Q: What does ML-r²SCAN+rVV10 give for Ba2SiS4 (space group Ama2)?
A: The effective mass of holes in the c direction is 2.6 m_e.

Task: estimate the ML-r2SCAN result for Sr3B2As4 (space group Pnnm, no. 58).
Answer: effective mass of holes in the c direction 0.4 m_e

Q: What does ML-r²SCAN+rVV10 give for LiGeInTe3 (space group P3m1, no. 156)?
A: The effective mass of holes in the c direction is 0.8 m_e.

Q: What does ML-r2SCAN give for RaO (radium oxide) (space group P212121, no. 19)?
A: The effective mass of holes in the c direction is 2.3 m_e.

Q: What does ML-r2SCAN give for ZnBiGaB2O7 (space group Cmm2, no. 35)?
A: The effective mass of holes in the c direction is 2.4 m_e.

Task: estimate the ML-r2SCAN result for NiRhTeO6 (space group P42nm).
Answer: effective mass of holes in the c direction 9 m_e

Task: estimate the ML-r2SCAN result for CaTiO3 (calcium titanium oxide) (space group Imma, no. 74).
Answer: effective mass of holes in the c direction 1.8 m_e

Task: estimate the ML-r²SCAN+rVV10 result for Sr2Ge2Se5 (space group Pnma).
Answer: effective mass of holes in the c direction 1.6 m_e